SrCa2Pd (Cmcm); ML-DFT-r2SCAN (remark: without LO-TO splitting); top zone-centre optical mode: 182 1/cm
cubic Mg23RhY6 (Fm-3m, No. 225); ML-DFT-r2SCAN; bulk modulus B: 44.2 GPa
rhombohedral H2Zn3(01-18) (R-3c, No. 167); ML-DFT-r2SCAN; work function φ: 4.20 eV
cubic As4SnSr4 (P-43n, No. 218); ML-r2SCAN+rVV10; hole effective mass: 1.02 m0